Machine-learning estimates, not calculations

Crystal & Theory & Remark & Result \\
\hline
TaN(101̄1) (P6̄2m)/orthorhombic BiVO₄(010) & estimated r2SCAN+rVV10 & this method failed a lab check: work of separation & interface separation energy 1.8 J/m^2 \\
HgCdTe₂(112) [zincblende (110)]/Cu₃VS₄(110) & estimated r2SCAN+rVV10 & - & interface separation energy 0.57 J/m^2 \\
R-3m CuRhO2(01-12) on Fm-3m NaBr(100) & estimated r2SCAN+rVV10 & - & interface separation energy 0.62 J/m^2 \\
I4/mmm ZrH2(101) on Ibam SiSe2(010) & estimated r2SCAN+rVV10 & this method failed a lab check: work of separation & interface separation energy 0.57 J/m^2 \\
GdSb(100)/NbRu(101) & estimated r2SCAN+rVV10 & - & interface separation energy 2.84 J/m^2 \\
Fm-3m DyH2(110) on Cmcm ZrSi2(001) & estimated r2SCAN+rVV10 & - & interface separation energy 1.83 J/m^2 \\
SrTl(110)/BaZnO₂(011̄2) & estimated r2SCAN+rVV10 & this method failed a lab check: work of separation & interface separation energy 1.42 J/m^2 \\
HfIr₃(100)/TaN(112̄0) (P6̄2m) & estimated r2SCAN+rVV10 & - & interface separation energy 3.83 J/m^2 \\
Fdd2 Ag2O3(010) on I4/mmm BaO2(001) & estimated r2SCAN+rVV10 & - & interface separation energy 1.25 J/m^2 \\
P-3m1 Sb2Te(0001) on F-43m ZnTe(110) & estimated r2SCAN+rVV10 & this method failed a lab check: work of separation & interface separation energy 0.2 J/m^2 \\
SrS(100)/BaZrO₃(100) & estimated r2SCAN+rVV10 & - & interface separation energy 1.69 J/m^2 \\
Pnma TiSi(210) on Fm-3m HoN(100) & estimated r2SCAN+rVV10 & this method failed a lab check: work of separation & interface separation energy 1.9 J/m^2 \\
C2/m CoGe(110) on R3m Sb2TeSe2(0001) & estimated r2SCAN+rVV10 & this method failed a lab check: work of separation & interface separation energy 1.14 J/m^2 \\
P63/mmc AuSn(10-11) on P6/mmm YbSi2(11-20) & estimated r2SCAN+rVV10 & - & interface separation energy 1.75 J/m^2 \\
NdHg(110)/ZrRh₃(100) & estimated r2SCAN+rVV10 & - & interface separation energy 3.45 J/m^2 \\
Pnma PdSi(011) on Fm-3m NdTe(100) & estimated r2SCAN+rVV10 & - & interface separation energy 1.52 J/m^2 \\
TiSi₂(111) (C49 type) covered by Y(0001) & estimated r2SCAN+rVV10 & this method has passed no lab check, and failed one on pairs that react & work of interfacial separation per unit area 3.11 J/m^2 \\
SrNb₄O₆(001)/KErTe₂(101̄4) & estimated r2SCAN+rVV10 & this method failed a lab check: work of separation & interface separation energy 0.99 J/m^2 \\
P6422 TaSi2(10-11) on C2/m BiSe2(10-1) & estimated r2SCAN+rVV10 & this method failed a lab check: work of separation & interface separation energy 1.81 J/m^2 \\
Fm-3m CoSi2(110) on I41/amd ZrSiO4(100) & estimated r2SCAN+rVV10 & this method failed a lab check: work of separation & interface separation energy 1.03 J/m^2 \\
VB₂(101̄1)/Bi₂Te₂Se(0001) & estimated r2SCAN+rVV10 & this method failed a lab check: work of separation & interface separation energy 0.51 J/m^2 \\
Im-3m V(110) on F-43m NiMnSb(110) & estimated r2SCAN+rVV10 & - & interface separation energy 4.13 J/m^2 \\
Fe(100)/Au(111) & estimated r2SCAN+rVV10 & - & interface separation energy 3.15 J/m^2 \\
TlI(010)/hexagonal CdS(101̄0) & estimated r2SCAN+rVV10 & - & interface separation energy 0.36 J/m^2 \\
Tl(0001) on YB-ended YB2(11−21) (aluminium diboride structure) & estimated r2SCAN+rVV10 & this method has passed no lab check, and failed one on pairs that react & work of interfacial separation per unit area 1.15 J/m^2 \\
Au(111)/Bi₂OS₂(001) & estimated r2SCAN+rVV10 & this method failed a lab check: work of separation & interface separation energy 0.69 J/m^2 \\
Sc₂C(0001)/RuP₂(010) & estimated r2SCAN+rVV10 & this method failed a lab check: work of separation & interface separation energy 3.45 J/m^2 \\
ScRh₃(111)/ScAs(100) & estimated r2SCAN+rVV10 & - & interface separation energy 2.51 J/m^2 \\
I-42d ZnGeAs2(110) on Fm-3m K2O(110) & estimated r2SCAN+rVV10 & - & interface separation energy 1.25 J/m^2 \\
R-3m KLuS2(10-14) on Fm-3m RbH(110) & estimated r2SCAN+rVV10 & - & interface separation energy 0.47 J/m^2 \\
TaN(112̄0) (ε-TaN type) covered by Pd(001) & estimated r2SCAN+rVV10 & this method has passed no lab check, and failed one on pairs that react & work of interfacial separation per unit area 2.45 J/m^2 \\
BaAg₂(011)/PdTe(101̄0) & estimated r2SCAN+rVV10 & - & interface separation energy 1.47 J/m^2 \\